ML estimates for real and hypothetical materials (not calculations).

[ML-HSE06] ZnGa2GeN4 (Pmn2_1), Zn self-interstitial (remark: further charges may be stable): ε(0/1+) − Ev = 2.99 eV
[ML-r2SCAN] B25C6N25 (Imm2): mh = 0.95 m_e